Output of a DFT surrogate for known or invented materials:

Task: estimate the ML-DFT-r2SCAN result for the (100) surface plane of Zn<sub>3</sub>Ga<sub>11</sub> (Immm).
Answer: WF 4.3 eV

Q: What does ML-r2SCAN+rVV10 give for Rb2CrSe2 (Immm) (remark: without LO-TO splitting)?
A: The highest Γ-point phonon frequency is 256 cm^-1.

Task: estimate the ML-DFT-r2SCAN result for a dilute Ni solute in Ti (titanium) (P6<sub>3</sub>/mmc).
Answer: solution energy relative to the elemental solute 0.3 eV

Q: What does ML-r2SCAN+rVV10 give for a rhombohedral calcium hexafluoroplatinate (01-12)/antiferroelectric lead zirconate (001) stack (remark: this method failed a lab check)?
A: The work of separation is 0.9 J/m^2.

Q: What does ML-DFT-r2SCAN give for CaZr<sub>3</sub>Ti<sub>7</sub>N<sub>14</sub> (Pnma)?
A: The ΔH<sub>f</sub> is -1.7 eV/atom.

Task: estimate the ML-DFT-r2SCAN result for glassy cobalt-nickel-nitrogen (50 at.% Co, 7 at.% Ni and 43 at.% N) (remark: a learned potential made the glass).
Answer: gravimetric density 6.5 g cm⁻³

Q: What does ML-DFT-r2SCAN give for VPd<sub>9</sub>Bi<sub>2</sub> (P-62m)?
A: The ΔH<sub>f</sub> is -0.2 eV/atom.

Task: estimate the ML-r2SCAN with HSE06 band edges result for the SiGe(110)/ScGa<sub>2</sub> interface (remark: this method failed a lab check).
Answer: Schottky barrier height for electrons 0.5 eV

Q: What does ML-r2SCAN+U give for MnCo<sub>2</sub>TeO<sub>8</sub> (Cmmm) (evaluated at temperature T = 300 K)?
A: The lattice thermal conductivity without isotope scattering is 28 W/m-K.

Q: What does ML-r2SCAN and HSE06 give for Sn<sub>5</sub>V<sub>3</sub>O<sub>12</sub>F (C2/c)?
A: The ε<sub>∞</sub> is 4.6.

Q: What does ML-r2SCAN, quasi-harmonic to first order give for Ag13Zn2 (C2/m)?
A: The mean linear thermal expansion coefficient at 300 K from r2SCAN is 20 ppm/°C.

Q: What does ML-DFT-HSE06 give for Rb<sub>2</sub>Ba<sub>3</sub>GdPuSe<sub>7</sub> (P2/m)?
A: The predicted bandgap energy is 2.2 eV.

Task: estimate the ML-DFT-r2SCAN result for a dilute Mo solute in W (Im-3m).
Answer: solution energy relative to the elemental solute -0.1 eV

Q: What does an ML model of the study of a defect (r2SCAN, against HSE06's band edges) give for H in an interstitial position (H<sub>i</sub>) in Al<sub>2</sub>SnO<sub>4</sub> (Ama2) (remark: further charges may be stable)?
A: The defect formation energy E<sub>f</sub> (E<sub>F</sub> at midgap, most favorable chemical potentials) is 1.3 eV.

Task: estimate the ML-DFT-r2SCAN result for glassy Al<sub>15.6</sub>Ta<sub>7.6</sub>Ge<sub>5.9</sub>Hf<sub>5.5</sub>O<sub>65.3</sub> (remark: a learned potential made the glass).
Answer: low-frequency dielectric constant 12

Task: estimate the ML model of the study of a defect (r2SCAN, against HSE06's band edges) result for interstitial H in Ba4In6O13 (Iba2) (remark: further charges may be stable).
Answer: defect formation energy E<sub>f</sub> (E<sub>F</sub> at midgap, most favorable chemical potentials) 0.0 eV

Q: What does ML-DFT-HSE06 give for LaBO<sub>3</sub> (lanthanum orthoborate) (R-3c)?
A: The ε<sub>∞</sub> is 3.3.

Task: estimate the ML-DFT-r2SCAN result for LiNpTlGa<sub>6</sub>S<sub>12</sub> (Cmcm).
Answer: predicted bandgap energy 1.3 eV

Q: What does an ML model of the study of adsorption in HSE06 (starting from r2SCAN's structures) give for the (22-1) surface plane of NbMn<sub>4</sub>Cu<sub>27</sub> (Cm)?
A: The Cl adsorption energy (HSE06) is -1.7 eV.

Task: estimate the ML-DFT-r2SCAN result for the (001) surface plane of K<sub>2</sub>Ag<sub>2</sub>PuS<sub>4</sub> (C2/m).
Answer: ionization potential 2.8 eV

Q: What does ML-r2SCAN+rVV10 with HSE06 band edges give for monolayer ZrNCl on Fe(100) (remark: this method failed a lab check)?
A: The Schottky barrier height for electrons is -0.1 eV.

Task: estimate the ML-r2SCAN+rVV10 with HSE06 band edges result for Ge-site Ga (Ga<sub>Ge</sub>) in GeSiS<sub>3</sub> (P2<sub>1</sub>/c) (remark: further charges may be stable).
Answer: (0/+) level relative to the valence band maximum 1.2 eV

Q: What does ML-r2SCAN+rVV10 with HSE06 band edges give for Ge-site B (B<sub>Ge</sub>) in In<sub>2</sub>GeSe (I-42d) (remark: further charges may be stable)?
A: The (-/0) level relative to the valence band maximum is 0.0 eV.

Task: estimate the ML-r2SCAN+rVV10 result for monolayer WSSe (S side down) on HfSiS.
Answer: ideal work of separation (unrelaxed) 0.3 J/m^2